Surrogate-model predictions

Crystal	Theory	Remark	Work of separation [J/m²]
cubic YPd₃ (100) on a cubic PbS (100) substrate	estimated r2SCAN+rVV10	this method failed a lab check: work of separation	2.08
Pm-3m CoGa(111) on R-3m KPrTe2(0001)	estimated r2SCAN+rVV10	this method failed a lab check: work of separation	0.58
orthorhombic BaZnF₄ (010) on a cubic ScF₃ (110) substrate	estimated r2SCAN+rVV10	-	0.81
cubic Nb₃Pt (110) on an orthorhombic Ca₂SiO₄ (010) substrate	estimated r2SCAN+rVV10	this method failed a lab check: work of separation	1.63
P63/mmc Tl(0001) on R-3m NaInSe2(10-14)	estimated r2SCAN+rVV10	this method failed a lab check: work of separation	0.47
TiSi₂ (010) (Cmcm) on an orthorhombic MgGeN₂ (100) substrate	estimated r2SCAN+rVV10	this method failed a lab check: work of separation	2.3
trigonal HfSe₂ (0001) on an orthorhombic BaPdS₂ (010) substrate	estimated r2SCAN+rVV10	-	0.41
tetragonal V₃B₂ (100) on a 2H-AgAlO₂ (101̄0) substrate	estimated r2SCAN+rVV10	this method failed a lab check: work of separation	2.38
rhombohedral Pt₃Te₄ (0001) on a tetragonal BaS₃ (100) substrate	estimated r2SCAN+rVV10	this method failed a lab check: work of separation	0.41
R-3m RbSmSe2(10-14) on Fm-3m SnTe(100)	estimated r2SCAN+rVV10	-	0.59
cubic NbC (100) on a rutile IrO₂ (100) substrate	estimated r2SCAN+rVV10	-	2.96
cubic NiMnSb (111) on a hexagonal Ti₂InN (0001) substrate	estimated r2SCAN+rVV10	-	3.62